{"formula": "interface of InP with In0.75Al0.1875Ga0.0625P (substrate: InAs0.0625P0.9375(110))", "xc": "ML-HSE06 + spin-orbit coupling", "remark": "this method failed a lab check", "ΔEv (InP relative to In0.75Al0.1875Ga0.0625P) [eV]": 0.02}
{"formula": "interface of In0.75Ga0.25As0.25P0.75 with AlP (substrate: GaAs(001))", "xc": "ML-HSE06 + spin-orbit coupling", "remark": "this method failed a lab check", "ΔEv (In0.75Ga0.25As0.25P0.75 relative to AlP) [eV]": 0.69}
{"formula": "MgS/In0.125Ga0.875As on In0.6875Ga0.3125P(001)", "xc": "ML-HSE06 + spin-orbit coupling", "remark": "this method failed a lab check", "ΔEv (MgS relative to In0.125Ga0.875As) [eV]": -2.32}
{"formula": "interface of In0.4375Ga0.5625As with Hg0.3125Zn0.6875S (substrate: InP(001))", "xc": "ML-HSE06 + spin-orbit coupling", "remark": "this method failed a lab check", "ΔEv (In0.4375Ga0.5625As relative to Hg0.3125Zn0.6875S) [eV]": 0.81}
{"formula": "interface of In0.5625Ga0.4375As with CdS (substrate: Hg0.25Mg0.75Se(001))", "xc": "ML-HSE06 + spin-orbit coupling", "remark": "this method failed a lab check", "ΔEv (In0.5625Ga0.4375As relative to CdS) [eV]": 1.32}
{"formula": "interface of Mg0.375Cd0.0625Zn0.5625O with In0.1875Al0.4375Ga0.375N (substrate: GaN(0001))", "xc": "ML-HSE06 + spin-orbit coupling", "remark": "this method failed a lab check", "ΔEv (Mg0.375Cd0.0625Zn0.5625O relative to In0.1875Al0.4375Ga0.375N) [eV]": -0.14}
{"formula": "In0.3125Ga0.6875As0.875P0.125/AlP0.9375Sb0.0625 on GaAs(001)", "xc": "ML-HSE06 + spin-orbit coupling", "remark": "this method failed a lab check", "ΔEv (In0.3125Ga0.6875As0.875P0.125 relative to AlP0.9375Sb0.0625) [eV]": 0.71}
{"formula": "interface of In0.4375Al0.375Ga0.1875As with In0.5625Al0.125Ga0.3125As (substrate: InP(001))", "xc": "ML-HSE06 + spin-orbit coupling", "remark": "this method failed a lab check", "ΔEv (In0.4375Al0.375Ga0.1875As relative to In0.5625Al0.125Ga0.3125As) [eV]": -0.13}
{"formula": "Si0.53125Ge0.46875/In0.4375Ga0.5625N0.1875Sb0.8125 on Ge(001)", "xc": "ML-HSE06 + spin-orbit coupling", "remark": "this method failed a lab check", "ΔEv (Si0.53125Ge0.46875 relative to In0.4375Ga0.5625N0.1875Sb0.8125) [eV]": -0.83}
{"formula": "interface of Al0.8125Ga0.1875As with In0.1875Al0.375Ga0.4375P (substrate: GaP(001))", "xc": "ML-HSE06 + spin-orbit coupling", "remark": "this method failed a lab check", "ΔEv (Al0.8125Ga0.1875As relative to In0.1875Al0.375Ga0.4375P) [eV]": 0.36}
{"formula": "interface of ZnSe with In0.25Al0.75As (substrate: GaAs(001))", "xc": "ML-HSE06 + spin-orbit coupling", "remark": "this method failed a lab check", "ΔEv (ZnSe relative to In0.25Al0.75As) [eV]": -0.66}
{"formula": "interface of In0.125Ga0.875Sb with InAs0.875Sb0.125 (substrate: InAs(001))", "xc": "ML-HSE06 + spin-orbit coupling", "remark": "this method failed a lab check", "ΔEv (In0.125Ga0.875Sb relative to InAs0.875Sb0.125) [eV]": 0.49}
{"formula": "interface of In0.4375Al0.0625Ga0.5As0.5P0.5 with Ge0.96875Sn0.03125 (substrate: GaAs(110))", "xc": "ML-HSE06 + spin-orbit coupling", "remark": "this method failed a lab check", "ΔEv (In0.4375Al0.0625Ga0.5As0.5P0.5 relative to Ge0.96875Sn0.03125) [eV]": -0.78}
{"formula": "interface of In0.4375Ga0.5625P0.3125Sb0.6875 with GaSb (substrate: InP(001))", "xc": "ML-HSE06 + spin-orbit coupling", "remark": "this method failed a lab check", "ΔEv (In0.4375Ga0.5625P0.3125Sb0.6875 relative to GaSb) [eV]": -0.20}
{"formula": "interface of Si0.875Ge0.125 with Ge0.875Sn0.125 (substrate: Si0.875Sn0.125(001))", "xc": "ML-HSE06 + spin-orbit coupling", "remark": "this method failed a lab check", "ΔEv (Si0.875Ge0.125 relative to Ge0.875Sn0.125) [eV]": -0.91}
{"formula": "interface of GaAs with In0.375Ga0.625P (substrate: In0.125Al0.875As(110))", "xc": "ML-HSE06 + spin-orbit coupling", "remark": "this method failed a lab check", "ΔEv (GaAs relative to In0.375Ga0.625P) [eV]": 0.42}
{"formula": "interface of CdS0.375Se0.5625Te0.0625 with ZnTe (substrate: InAs(001))", "xc": "ML-HSE06 + spin-orbit coupling", "remark": "this method failed a lab check", "ΔEv (CdS0.375Se0.5625Te0.0625 relative to ZnTe) [eV]": -0.79}
{"formula": "ZnS0.25Se0.625Te0.125/Si0.3125Ge0.6875 on Si0.75Ge0.25(001)", "xc": "ML-HSE06 + spin-orbit coupling", "remark": "this method failed a lab check", "ΔEv (ZnS0.25Se0.625Te0.125 relative to Si0.3125Ge0.6875) [eV]": -1.03}
{"formula": "interface of In0.6875Al0.3125P with AlAs0.9375P0.0625 (substrate: InAs(001))", "xc": "ML-HSE06 + spin-orbit coupling", "remark": "this method failed a lab check", "ΔEv (In0.6875Al0.3125P relative to AlAs0.9375P0.0625) [eV]": -0.10}
{"formula": "interface of In0.4375Ga0.5625As0.9375Sb0.0625 with AlAs0.25Sb0.75 (substrate: InP(001))", "xc": "ML-HSE06 + spin-orbit coupling", "remark": "this method failed a lab check", "ΔEv (In0.4375Ga0.5625As0.9375Sb0.0625 relative to AlAs0.25Sb0.75) [eV]": -0.15}
{"formula": "In0.5625Ga0.4375As0.5P0.5/In0.875Ga0.125As on GaAs(001)", "xc": "ML-HSE06 + spin-orbit coupling", "remark": "this method failed a lab check", "ΔEv (In0.5625Ga0.4375As0.5P0.5 relative to In0.875Ga0.125As) [eV]": -0.39}
{"formula": "interface of ZnSe with AlAs0.25P0.75 (substrate: InP(110))", "xc": "ML-HSE06 + spin-orbit coupling", "remark": "this method failed a lab check", "ΔEv (ZnSe relative to AlAs0.25P0.75) [eV]": -0.31}
{"formula": "interface of Si0.59375Ge0.40625 with GaAs (substrate: In0.25Al0.75As(001))", "xc": "ML-HSE06 + spin-orbit coupling", "remark": "this method failed a lab check", "ΔEv (Si0.59375Ge0.40625 relative to GaAs) [eV]": 0.17}
{"formula": "interface of GaSb with InAs0.3125P0.6875 (substrate: AlAs0.1875Sb0.8125(001))", "xc": "ML-HSE06 + spin-orbit coupling", "remark": "this method failed a lab check", "ΔEv (GaSb relative to InAs0.3125P0.6875) [eV]": 0.78}
{"formula": "interface of In0.6875Al0.3125As0.875P0.125 with In0.1875Ga0.8125Sb (substrate: GaSb(110))", "xc": "ML-HSE06 + spin-orbit coupling", "remark": "this method failed a lab check", "ΔEv (In0.6875Al0.3125As0.875P0.125 relative to In0.1875Ga0.8125Sb) [eV]": -0.78}
{"formula": "interface of AlAs0.5P0.5 with In0.375Al0.125Ga0.5As0.5625P0.4375 (substrate: GaAs(001))", "xc": "ML-HSE06 + spin-orbit coupling", "remark": "this method failed a lab check", "ΔEv (AlAs0.5P0.5 relative to In0.375Al0.125Ga0.5As0.5625P0.4375) [eV]": -0.55}
{"formula": "Ge/In0.5625Ga0.4375P on InSb(001)", "xc": "ML-HSE06 + spin-orbit coupling", "remark": "this method failed a lab check", "ΔEv (Ge relative to In0.5625Ga0.4375P) [eV]": 0.72}
{"formula": "interface of In0.5625Al0.4375As with In0.1875Al0.8125As0.75Sb0.25 (substrate: In0.8125Al0.1875As(001))", "xc": "ML-HSE06 + spin-orbit coupling", "remark": "this method failed a lab check", "ΔEv (In0.5625Al0.4375As relative to In0.1875Al0.8125As0.75Sb0.25) [eV]": -0.12}
{"formula": "Zn0.6875Cd0.3125Se/AlAs on In0.875Al0.125P(001)", "xc": "ML-HSE06 + spin-orbit coupling", "remark": "this method failed a lab check", "ΔEv (Zn0.6875Cd0.3125Se relative to AlAs) [eV]": -0.49}
{"formula": "interface of CdS0.375Se0.625 with Si0.75Ge0.25 (substrate: InAs(001))", "xc": "ML-HSE06 + spin-orbit coupling", "remark": "this method failed a lab check", "ΔEv (CdS0.375Se0.625 relative to Si0.75Ge0.25) [eV]": -1.21}
{"formula": "interface of In0.5Al0.375Ga0.125As0.4375Sb0.5625 with InAs (substrate: InAs(001))", "xc": "ML-HSE06 + spin-orbit coupling", "remark": "this method failed a lab check", "ΔEv (In0.5Al0.375Ga0.125As0.4375Sb0.5625 relative to InAs) [eV]": 0.27}
{"formula": "interface of Al0.75Ga0.25N with In0.0625Ga0.9375N (substrate: In0.0625Al0.9375N(0001))", "xc": "ML-HSE06 + spin-orbit coupling", "remark": "this method failed a lab check", "ΔEv (Al0.75Ga0.25N relative to In0.0625Ga0.9375N) [eV]": -0.76}